Estimated by a model fitted to DFT

At the ML-estimated HSE06 level, Fe on In's site next to Zr on In's site in zinc-blende InP (F-43m) shows an E_bind ((Fe_In–Zr_In)[+] formed from Fe_In[0] + Zr_In[+], positive = bound) of 0.05 eV. According to ML-estimated HSE06, the Sr–Sn complex (Sr_B–Sn_B) in boron nitride (F-43m, no. 216) has an E_bind (neutral defects, positive = bound) of 4.49 eV. At the estimated HSE06 level, As on Ga's site next to P on Ga's site in zinc-blende GaAs (F-43m) (remark: shallow levels aren't counted) shows a (3+/2+) defect level below the bottom of the conduction band of 1.33 eV. At the surrogate HSE06 level, the Cr–C complex (Cr_i–C_O) in monoclinic hafnia (P21/c, no. 14) shows an E_bind (neutral defects, positive = bound) of 3.36 eV. At the ML-HSE06 level, Al on Hf's site next to In on Si's site in HfSiO4 (I41/amd) (remark: shallow levels aren't counted) shows a (+/0) defect level above the top of the valence band of 0.35 eV. According to estimated HSE06, the Ti–C complex (Ti_W–C_W) in tungstenite (tungsten disulfide) (P63/mmc, no. 194) (remark: shallow levels aren't counted) has a (2-/3-) defect level above the top of the valence band of 1.5 eV. At the surrogate HSE06 level, the Cu–Ge complex (Cu_i–Ge_O) in rutile germania (P42/mnm, no. 136) shows an E_bind ((Ge_O–Cu_i)[8+] formed from Ge_O[6+] + Cu_i[2+], positive = bound) of -2.59 eV. At the ML-HSE06 level, the Li–Ca complex (Li_i–Ca_Si) in quartz (silica) (P3221, no. 154) (remark: shallow levels aren't counted) shows a (+/0) defect level above the top of the valence band of 1.46 eV. At the estimated HSE06 level, the Se–Al complex (Se_Si–Al_Si) in 4H-silicon carbide (P63mc, no. 186) (remark: shallow levels aren't counted) shows a (0/-) defect level above the top of the valence band of 2.6 eV. At the ML-HSE06 level, the B–As complex (B_Al–As_N) in wurtzite aluminum nitride (remark: shallow levels aren't counted) shows a (3+/2+) defect level above the top of the valence band of 0.61 eV. According to estimated HSE06, the As–Al complex (As_Hf–Al_Zr) in ordered Hf0.5Zr0.5O2 (Pc, no. 7) (ordered mixed crystal) (remark: shallow levels aren't counted) has a (2-/4-) defect level above the top of the valence band of 4.9 eV. At the estimated HSE06 level, the Cu–S complex (Cu_i–S_Si) in diamond cubic silicon (Fd-3m, no. 227) (remark: shallow levels aren't counted) shows a (+/0) defect level below the bottom of the conduction band of 0.31 eV. According to ML-r²SCAN, As migration by the vacancy mechanism in W (Im-3m) (bcc, on W's site, paired with a vacancy of W) has a migration barrier of 2.04 eV. According to estimated HSE06, the Ni–Na complex (Ni_i–Na_Al) in α-aluminum oxide (remark: shallow levels aren't counted) has a (+/0) defect level above the top of the valence band of 1.7 eV. At the ML-HSE06 level, the vacancy–Lu complex (V_S–Lu_Mo) in molybdenite (molybdenum disulphide) (P63/mmc, no. 194) shows an E_bind (E_F at midgap, positive = bound) of 0.28 eV. At the ML-estimated HSE06 level, the complex formed by an interstitial vanadium atom and an O vacancy in wurtzite beryllium oxide shows an E_bind (E_F at the VBM, positive = bound) of -2.81 eV. According to ML-predicted HSE06, the W–Be complex (W_Si–Be_Ge) in zinc-blende Si0.5Ge0.5 (ordered mixed crystal) (remark: shallow levels aren't counted) has a (0/-) defect level above the top of the valence band of 0.94 eV. According to surrogate HSE06, Re on In's site next to Zn on Ga's site in InGaZnO4 (P2/m) (an ordered alloy) has an E_bind ((Re_In–Zn_Ga)[2+] formed from Re_In[3+] + Zn_Ga[-], positive = bound) of 0.95 eV. At the surrogate HSE06 level, the Y–Mg complex (Y_Ga–Mg_Ga) in hexagonal gallium nitride shows an E_bind (neutral defects, positive = bound) of 0.08 eV. According to ML-r²SCAN, Cd migration by the interstitial mechanism in InGaAs2 (P-4m2) (ordered zinc-blende, charge 0) has a migration barrier of 0.51 eV. According to ML-estimated HSE06, the Mn–Cl complex (Mn_i–Cl_i) in monoclinic zirconium dioxide has an E_bind ((Cl_i–Mn_i)[2-] formed from Cl_i[-] + Mn_i[-], positive = bound) of 0.29 eV. At the ML-predicted HSE06 level, the Cd–Ca complex (Cd_Sc–Ca_Sc) in bixbyite scandia (remark: shallow levels aren't counted) shows a (-/2-) defect level above the top of the valence band of 1.34 eV. At the surrogate HSE06 level, Cd on Ga's site next to interstitial Fe in beta-Ga2O3 (C2/m) shows an E_bind ((Cd_Ga–Fe_i)[2+] formed from Cd_Ga[0] + Fe_i[2+], positive = bound) of 0.51 eV. According to ML-r²SCAN, the Te–vacancy pair moving on the Al sublattice in fcc aluminum (Fm-3m, no. 225) has a migration barrier of 1.03 eV.